| Crystal | Space group | Case | Functional | Remark | Result |
|---|---|---|---|---|---|
| crystalline AlVC₂ deposited on amorphous ZrO₂, with 4.5 interfacial O atoms per nm² | - | - | ML-r2SCAN meta-GGA | a learned potential made the glass; this method failed a lab check | effective work function 3.8 eV |
| LaYGa₂O₆ | Pmn2₁ | - | ML-r2SCAN meta-GGA | - | static dielectric constant 22 |
| Gd3Mo2As3N12 | Ia-3d | - | ML-r2SCAN meta-GGA | without LO-TO splitting | highest zone-center phonon frequency 853 cm⁻¹ |
| amorphous Si21Te79 | - | - | ML-r²SCAN+D3 | a learned potential made the glass | predicted gap without tail states 1.2 eV |
| TiV | Pbcm | - | ML-r2SCAN meta-GGA | - | plasma frequency 1.8 eV |
| Th(100)/ScAlO₃(100) interface | - | - | ML-r²SCAN+rVV10 with HSE06 band edges | this method failed a lab check | electron barrier 1.7 eV |
| Mg₈In₇AsN₈ | C2/m | - | ML-HSE06 hybrid DFT | - | predicted band gap 0.0 eV |
| Na₂TlCl₅ | Cmcm | at 300 kelvin | ML-r²SCAN+rVV10 | - | isotopically pure lattice thermal conductivity 0.7 W/(m K) |